Estimates for ideal, clean interfaces

estimated r2SCAN+rVV10 run on scheelite-type CaWO₄ (001) with an orthorhombic Ba₂ZnBi₂ (010) overlayer finished: work of separation = 0.7 J/m²
estimated r2SCAN+rVV10 run on body-centered cubic Na (111) with a face-centered cubic Pt (110) overlayer finished: work of separation = 2.6 J/m²
estimated r2SCAN+rVV10 run on K (110)/W₂C (101) (remark: this method has passed no lab check, and failed one on pairs that react) finished: work of separation = 1 J/m²
estimated r2SCAN+rVV10 run on cubic Mo₃Si (111) with a γ-Ni (100) overlayer finished: work of separation = 4.5 J/m²
estimated r2SCAN+rVV10 run on Pm-3m LiTl(100) on Pmn21 AgCd2GaS4(100) (remark: this method failed a lab check: work of separation) finished: work of separation = 1.3 J/m²
estimated r2SCAN+rVV10 run on tetragonal Ag₂BaGeS₄ (001) with a cubic Rb₂PtCl₆ (100) overlayer finished: work of separation = 0.2 J/m²
estimated r2SCAN+rVV10 run on hexagonal Nb₅N₆ (0001) with a cubic LuMg (111) overlayer finished: work of separation = 4 J/m²
estimated r2SCAN+rVV10 run on hexagonal Co (101̄0) with an orthorhombic BaAg₂ (011) overlayer finished: work of separation = 2 J/m²
estimated r2SCAN+rVV10 run on R-3m Y2C(0001) on Pm-3n Cr3Si(100) finished: work of separation = 3.2 J/m²
estimated r2SCAN+rVV10 run on tetragonal HfH₂ (101) with a cubic TiRu (100) overlayer finished: work of separation = 3.6 J/m²
estimated r2SCAN+rVV10 run on B3 BeTe (100) with a hexagonal MoC (101̄0) overlayer (remark: this method failed a lab check: work of separation) finished: work of separation = 1.5 J/m²
estimated r2SCAN+rVV10 run on tetragonal BaS₃ (100) with a rock-salt NbN (100) overlayer (remark: this method failed a lab check: work of separation) finished: work of separation = 1 J/m²
estimated r2SCAN+rVV10 run on orthorhombic YGe₃ (001) with a tetragonal TaAs (001) overlayer finished: work of separation = 3.3 J/m²
estimated r2SCAN+rVV10 run on Nb (110)/TiAl-terminated Ti₃AlN (001) (remark: this method has passed no lab check, and failed one on pairs that react) finished: work of separation = 3.5 J/m²
estimated r2SCAN+rVV10 run on orthorhombic GeS (100) with a hexagonal Nb₅N₆ (0001) overlayer (remark: this method failed a lab check: work of separation) finished: work of separation = 1.9 J/m²
estimated r2SCAN+rVV10 run on hexagonal SrCuAs (0001) with a trigonal Ta₂C (011̄1) overlayer (remark: this method failed a lab check: work of separation) finished: work of separation = 0.9 J/m²
estimated r2SCAN+rVV10 run on tetragonal K₂PdCl₄ (100) with a face-centered cubic Al (111) overlayer (remark: this method failed a lab check: work of separation) finished: work of separation = 0.4 J/m²
estimated r2SCAN+rVV10 run on rosiaite-type PbSb₂O₆ (101̄2) with a rhombohedral NaN₃ (011̄2) overlayer finished: work of separation = 0.6 J/m²
estimated r2SCAN+rVV10 run on Fm-3m DyH2(111) on R-3m RbLuS2(10-14) (remark: this method failed a lab check: work of separation) finished: work of separation = 0.7 J/m²
estimated r2SCAN+rVV10 run on cubic LuPd (111) with a tetragonal WSi₂ (001) overlayer finished: work of separation = 3.1 J/m²
estimated r2SCAN+rVV10 run on orthorhombic PdP₂O₆ (010) with an orthorhombic FeAl₃Si₂ (001) overlayer (remark: this method failed a lab check: work of separation) finished: work of separation = 1.5 J/m²
estimated r2SCAN+rVV10 run on 3C-Ag (110) with a MAX-phase V₂GaC (101̄0) overlayer finished: work of separation = 1.7 J/m²
estimated r2SCAN+rVV10 run on orthorhombic PtGe (001) with a cubic LuMg (100) overlayer finished: work of separation = 3.4 J/m²
estimated r2SCAN+rVV10 run on α-Co₂Si (001) with a 3C-Ag (100) overlayer finished: work of separation = 2.4 J/m²